About these data: all values are estimated by a machine-learned model of the named method and are neither calculated nor measured. Some random noise has been added.

[estimated r²SCAN+rVV10] The relaxed separation work (lower of the values for leaving the impurity on the film or on the substrate) for the Sb(0001)-on-bixbyite-type Sc$_2$O$_3$(110) interface carrying Si at a dose of 5.1e14 cm^-2 (remark: this method failed a lab check: a work of adhesion's change between two substrates) is about 0.39 J m-2.
If you need the relaxed adhesion energy (work per area to split the interface, minimized over which surface keeps the impurity) for Ta(110)/wurtzite-type GaN(10$\bar{1}$0) with F at 3.0 atoms per nm² between film and substrate (remark: not checked against measurements), estimated r2SCAN meta-GGA gives about 2.0 J m-2.
This section concerns the Cu(001)/litharge-type SnO(001) interface after the addition of N at 0.78 monolayer coverage (remark: not checked against measurements), whose relaxed work of adhesion in estimated r2SCAN meta-GGA is 0.1 J m-2.
Q: What is the estimated r2SCAN meta-GGA interfacial work of separation for the Ag(111)/K2NiF4-type Sr$_2$TiO$_4$(001) boundary decorated with Cl at an areal density of 2.2 nm^-2 (remark: not checked against measurements)? A: 0.1 J m-2.
For Os(0001)/fluorite-type PbF$_2$(110) with O impurities at 1.1e15 cm⁻² between film and substrate (remark: not checked against measurements), we find the estimated r2SCAN meta-GGA relaxed separation work (lower of the values for leaving the impurity on the film or on the substrate) to be about 0.3 J m-2.
What does estimated r²SCAN+rVV10 give for the relaxed separation work of Ca(111) bonded to C-terminated tungsten carbide-type WC(0001) with F at 5.3 atoms per nm² in between (remark: this method has passed no lab check, and failed one on pairs that react)? about 3.8 J m-2.
Estimated r2SCAN meta-GGA puts the relaxed work of separation (impurity left on the energetically preferred surface) for Sn(100)/β-YF3-type YF$_3$(010) with 1.4e15 atoms/cm² of B between film and substrate (remark: not checked against measurements) at 0.3 J m-2.
For the relaxed separation energy per unit area of Zr(0001) on FeB-type TiSi(110) with 8.1 atoms/nm² of C between them (remark: not checked against measurements), estimated r2SCAN meta-GGA yields 2.4 J m-2.
In the case of the interface between CuAu(101) and Zr-terminated aluminium diboride-type ZrB$_2$(0001) containing F impurities at 3.8e14 cm⁻² (remark: this method has passed no lab check, and failed one on pairs that react), the work of adhesion (energy per area to part the interface into relaxed surfaces, leaving the impurity where the energy is lower) from estimated r²SCAN+rVV10 is 2.02 J m-2.
Question: For paratellurite-type TeO$_2$(101) coated with Ti(0001), with 3/4 ML of S at the boundary (remark: this method failed a lab check: a work of adhesion's change between two substrates), what is the relaxed separation energy per unit area in estimated r²SCAN+rVV10? Answer: 1.3 J m-2.
Density functional theory with estimated r2SCAN meta-GGA puts the relaxed work of separation for a film of Al(001) on TiSi$_2$(001) (C49 type) with an amount of Zr equivalent to 1/4 ML at the interface (remark: not checked against measurements) at about 2.78 J m-2.
The table lists the estimated r²SCAN+rVV10 work of separation (relaxed, with the impurity staying on whichever surface gives the lower energy) for an overlayer of Sn(100) on ZrO$_2$(210) (polar orthorhombic hafnia type) with Cl at a coverage of 0.83 ML at the buried interface (remark: this method failed a lab check: a work of adhesion's change between two substrates) as about 1.1 J m-2.
